# Values estimated by a neural network for materials that may not exist

With ML-r2SCAN+U+rVV10, we obtain for C3H3CaNaO6 in P4/mbm, #127 (remark: without LO-TO splitting) a maximum zone-center phonon frequency (no LO-TO splitting) of 3024 cm-1. Calculations on CrCuLa2O6 in R-3, #148 with ML-r2SCAN+U (remark: without LO-TO splitting) yield a maximum zone-center phonon frequency (no LO-TO splitting) of 644 cm-1.